# Learned estimates of DFT results

ML-r²SCAN gives barium zirconium nitride (Ba$_5$ZrN$_5$) (C2/m) a bulk resistivity at room temperature of 142 micro-ohm cm. ML-r2SCAN with HSE06 band edges predicts that O vacancy in C2H9GeNO (Pnma) (remark: further charges may be stable) has a charge-state transition level (+1/0) referenced to the VBM of 1.32 eV.